Values estimated by a neural network for materials that may not exist.

Q: What does ML-r²SCAN+rVV10 with HSE06 band edges give for the NiAl(110)/scheelite-type CaMoO4(112) interface?
A: The electron Schottky barrier is 0.6 eV.

Task: estimate the ML-r²SCAN with HSE06 band edges result for O_i in TaO(AsO4) in P4/n (remark: further charges may be stable).
Answer: (1+/0) charge transition level above the VBM 2.1 eV

Task: estimate the ML-r²SCAN+rVV10 result for indium-germanium-selenium glass (6 at.% In, 11 at.% Ge and 83 at.% Se) (remark: a learned potential made the glass).
Answer: energy of formation -0.1 eV atom⁻¹

Task: estimate the ML-HSE06 hybrid DFT result for Y2MgSiO6 in Cmc21.
Answer: estimated E_gap 5.9 eV

Task: estimate the ML-r²SCAN+rVV10 result for germanium-phosphorus-tellurium glass (12 at.% Ge, 38 at.% P and 50 at.% Te) (remark: a learned potential made the glass).
Answer: energy of formation 0.1 eV atom⁻¹

Q: What does ML-r2SCAN meta-GGA give for Co2Zn2Ga in P4/mbm?
A: The estimated E_gap is 0.0 eV.

Task: estimate the ML-HSE06 with spin–orbit coupling result for In0.375Ga0.625As/In0.125Al0.125Ga0.75As0.8125Sb0.1875 on In0.5Ga0.5As(001) (remark: this method failed a lab check).
Answer: valence band offset of In0.375Ga0.625As with respect to In0.125Al0.125Ga0.75As0.8125Sb0.1875 -0.1 eV

Task: estimate the ML-r²SCAN+D3 result for germanium-antimony-selenium glass (19 at.% Ge, 9 at.% Sb and 72 at.% Se) (remark: a learned potential made the glass).
Answer: ΔEf -0.1 eV atom⁻¹

Task: estimate the ML-r2SCAN meta-GGA result for Sc6P5 in C2/m.
Answer: elastic shear modulus 62 GPa

Task: estimate the ML-r2SCAN meta-GGA result for Na3Tl(NO3)4 in R32 (remark: without LO-TO splitting).
Answer: highest-frequency Γ mode without LO–TO splitting 1432 cm⁻¹

Q: What does ML-r²SCAN+rVV10 with HSE06 band edges give for Ir_Mg in ordered Mg0.25Zn0.75Te in I-42m (remark: further charges may be stable)?
A: The (1+/0) charge transition level above the VBM is 0.5 eV.

Task: estimate the ML-r2SCAN meta-GGA result for Sc9In3MoAs12O51 in P21 (remark: without LO-TO splitting).
Answer: highest-frequency Γ mode without LO–TO splitting 953 cm⁻¹

Task: estimate the ML-r²SCAN+rVV10 result for the TiTe2/ML HfSe2 contact.
Answer: unrelaxed work of separation W_sep 0.3 J/m^2

Task: estimate the ML-r²SCAN+U result for FeSc3O6 in P2.
Answer: estimated E_gap 2.9 eV

Q: What does ML-DFT (PBEsol) give for the (21-1) surface of ZnInGaSe4 in Pm?
A: The VBM depth below vacuum is 5.8 eV.

Task: estimate the ML-HSE06 with spin–orbit coupling result for the GaP–Al0.5625Ga0.4375As0.6875P0.3125 heterointerface (substrate: GaAs(001)) (remark: this method failed a lab check).
Answer: valence band offset of GaP with respect to Al0.5625Ga0.4375As0.6875P0.3125 0.1 eV